Neither calculated nor measured, every value below is a machine-learned model's estimate of what the named method would find. Some random noise has been added.

Turning to Zr at an interstitial site next to the S_Se substitutional defect in ZnSe (F-43m), the ML-HSE06 pair binding energy (neutral charge states, negative if unbound) amounts to 0.6 eV.
Q: What is the ML-HSE06 neutral-pair binding energy for a complex of substitutional Se and a single Ru interstitial at nearest-neighbour separation in silicon? A: 1.0 eV.
Density functional theory with ML-r2SCAN puts the dopant segregation energy (best interface site relative to the semiconductor interior, negative if the interface is preferred) for the Zr interstitial at the interface of TiCu on Si(001) (remark: an idealized interface) at about -3.06 eV.
Our ML-r2SCAN estimate of the segregation energy per dopant atom for V3Si (A15) on SiGe(110) with C occupying one Si site at the interface (remark: an idealized interface) is about -0.3 eV.
The ML-r2SCAN result for the work of adhesion (energy per area to part the interface into relaxed surfaces, leaving the impurity where the energy is lower) of Au(001) in contact with X2 oxyorthosilicate-type Y2SiO5(-111) across an interface containing 0.18 ML of F (remark: not checked against measurements) is 1.12 J/m².
The relaxed separation work (lower of the values for leaving the impurity on the film or on the substrate) obtained with ML-r2SCAN+rVV10 for the Mo(110)/TaN-ended ε-Fe2N-type Ta2N(10-11) junction incorporating 1.3e15 Cl atoms per square centimetre (remark: this method has passed no lab check, and failed one on pairs that react) is 2.3 J/m².
For the relaxed film-substrate work of separation of Ir(111) on ZrO2(-111) (baddeleyite structure) with B at a coverage of 0.86 ML trapped beneath the film (remark: this method failed a lab check: a work of adhesion's change between two substrates), ML-r2SCAN+rVV10 yields 2.0 J/m².
In ML-r2SCAN+rVV10, the relaxed work of adhesion associated with CoAl(110)/Ta-ended TaN(10-11) (tungsten carbide structure) with 3.3 atoms/nm² of Mg between film and substrate (remark: this method has passed no lab check, and failed one on pairs that react) is 3.0 J/m².
Property: best-site segregation energy; system: CuS2 (relaxed from COD 9000742) on Si(001) with substitutional B at the interface (remark: an idealized interface); ML-r2SCAN value: about -0.9 eV.
Estimated pair binding strength (energy by which the neutral pair lies below its separate neutral constituents) for Y occupying one Al site in the first coordination shell of the As-on-Al substitution in rhombohedral LaAlO3 (ML-HSE06): about 0.5 eV.
When Sr on the Si sublattice as a nearest neighbour of the Bi-on-Si substitution in SiGe, ordered as zinc blende (the real alloy is random) is treated with ML-HSE06, the neutral binding energy (referenced to the two isolated neutral defects, positive if pairing is favoured) is 1.5 eV.
